HfSc₂InF₇ (Cm, No. 8)
functional: ML-r²SCAN
hole effective mass along [001]: 3.6 m_0

Se3Br7 (Cmce)
functional: ML-r2SCAN+rVV10
hole effective mass along [001]: 3.7 m_0

CsMnO₄ (Pnma, No. 62)
functional: ML-r²SCAN
hole effective mass along [001]: 17.6 m_0

Tl₂(IO₃)₃ (C2, No. 5)
functional: ML-r2SCAN+rVV10
hole effective mass along [001]: 3.7 m_0

AuO₂ (P4/ncc, No. 130)
functional: ML-r2SCAN+U
hole effective mass along [001]: 2.94 m_0

Li₄CaGa₁₀O₁₆(OH)₄ (Pnc2, No. 30)
functional: ML-r²SCAN
hole effective mass along [001]: 9.2 m_0

SrSeO₃ (Pnma, No. 62)
functional: ML-r²SCAN
hole effective mass along [001]: 2.74 m_0

SrNiF5 (C2/c)
functional: ML-r2SCAN+U
hole effective mass along [001]: 0.76 m_0

BiCoSeO₆ (P-31c, No. 163)
functional: ML-r2SCAN+U
hole effective mass along [001]: 0.95 m_0

Sr₃MnTeO₆S₃ (P6₃/m, No. 176)
functional: ML-r²SCAN
hole effective mass along [001]: 4.8 m_0

AlZnNpO6 (P-31c)
functional: ML-r²SCAN
hole effective mass along [001]: 1.84 m_0

AgPaS₃ (Cmcm, No. 63)
functional: ML-r²SCAN
hole effective mass along [001]: 0.49 m_0